Estimates, from a fitted model

# ML-estimated refractive index n; ML-estimated E_g [eV]; ML-estimated compression modulus [GPa]
CsAlCrF7 = 1.46 4.54 43.3
Nd6Eu2Fe2GeO16 = 2.15 2.31 151
N2H12CaCl4O2 = 1.59 6.66 23.0
Na2Mn2W3O12 = 2.01 2.68 86
Ca(LiO)2 = 1.73 7.06 88
KAgS2N2 = 2.07 2.54 17.2
K2Ca2Se3O12 = 1.58 4.80 35.6
(NCl4)2Zn2(SO4)3 (space group P2_13) = 1.58 3.99 14.2